compound & space group & method & surface energy [J/m²] \\
\hline
Ba$_{3}$Ag$_{4}$Si$_{4}$ (103) & #71 & ML-DFT-r2SCAN & 0.7 \\